Estimates, from a fitted model

# ML-estimated static dielectric constant; ML-estimated formation enthalpy [eV/at.]; ML-estimated fundamental gap [electron volts]
K3CdF5 | 6.6 -2.81 7.27
La2NiO6Sn | 19.9 -2.79 3.15
CaMgN2O7 | 6.3 -1.47 4.61
GdAgTe2 | 18.2 -1.04 1.10
Gd6PH10NO15 | 12.9 -2.46 5.65
EuNbGeO6 | 19.7 -2.86 3.66
Nd4O8Zr | 23.9 -3.81 4.63
Sr0.95Eu0.05S | 10.2 -2.46 3.41
Sr5Ta3.31Nb0.69O15 | 33.6 -3.30 4.22
Sr2BeAs2 | 14.9 -1.02 1.42
La4ZnSi2C4O19 | 10.4 -2.76 6.16
BaTi2PbO6 | 327 -2.99 3.37
Li3SbB0.0566Fe0.0024O4.089 | 10.6 -2.12 4.17
NaCaSbTe4 | 17.1 -0.74 0.89
Mg1.65Ca0.15Fe0.22CO4 | 8.1 -2.46 3.87
Sr7Zn3Ge8O26 | 8.8 -2.49 5.01
MgTiCr2O6 | 16.4 -2.80 2.22
Ce2Al2Ga2P2O15 | 8.9 -2.99 3.83
PrSiBO5 | 10.1 -3.34 6.90
K1.2Cs0.8OsBr6 | 6.7 -1.12 1.61
PdCl4 | 5.0 -0.41 1.42
Ca2Ti8Al2Co6S27 | 27.1 -1.27 0.46
Li6ZnGe3F20 | 6.4 -2.94 8.41
ZnC7N4 | 3.34 0.35 5.29